Machine-learning estimates, not calculations

Pm-3m MgPd(110) on P21/m V2O5(001) by ML-estimated r²SCAN+rVV10 (remark: this method failed a lab check: work of separation) -> work of separation 1.85 J/m²
hexagonal HfB2(0001)/cubic LaH2(111) by ML-estimated r²SCAN+rVV10 -> work of separation 3.38 J/m²
interface between Ti(0001) and ZrO2(210) (polar orthorhombic hafnia type) by ML-estimated r²SCAN+rVV10 (remark: this method failed a lab check: a work of adhesion's change between two substrates) -> work of separation 2.51 J/m²
L12 CuAu3(110)/MoSi2-type OsAl2(110) by ML-estimated r²SCAN+rVV10 (remark: this method failed a lab check: work of separation) -> work of separation 2.83 J/m²
monoclinic Hf2Te(001)/hexagonal AuSn(0001) by ML-estimated r²SCAN+rVV10 -> work of separation 1.43 J/m²
Sn(100) on CaSnO3(001) (orthorhombic perovskite structure) by ML-estimated r²SCAN+rVV10 (remark: this method failed a lab check: a work of adhesion's change between two substrates) -> work of separation 1.01 J/m²
hexagonal Ru2B3(10-10)/cubic SrF2(110) by ML-estimated r²SCAN+rVV10 (remark: this method failed a lab check: work of separation) -> work of separation 1.04 J/m²
P-3m1 SiTe2(0001) on Pna21 ZnSiN2(100) by ML-estimated r²SCAN+rVV10 (remark: this method failed a lab check: work of separation) -> work of separation 0.58 J/m²
B2 TbMg(110)/tetragonal Pd4S(110) by ML-estimated r²SCAN+rVV10 -> work of separation 3.99 J/m²
cubic Laves phase ScNi2(110)/monoclinic Ni3Sn4(001) by ML-estimated r²SCAN+rVV10 -> work of separation 3.17 J/m²
CsCl-type YbIn(111)/cubic TaC(100) by ML-estimated r²SCAN+rVV10 -> work of separation 1.81 J/m²
cubic YZn(100)/cubic YH2(110) by ML-estimated r²SCAN+rVV10 -> work of separation 1.98 J/m²
cubic RuAl(110)/cubic ZnSe2(110) by ML-estimated r²SCAN+rVV10 (remark: this method failed a lab check: work of separation) -> work of separation 2.45 J/m²
hexagonal Ru(0001)/bcc Mo(111) by ML-estimated r²SCAN+rVV10 -> work of separation 4.97 J/m²
Fm-3m TaN(100) on F-43m CdSe(110) by ML-estimated r²SCAN+rVV10 (remark: this method failed a lab check: work of separation) -> work of separation 1 J/m²
trigonal HfS2(0001)/orthorhombic CaSO4(001) by ML-estimated r²SCAN+rVV10 -> work of separation 0.24 J/m²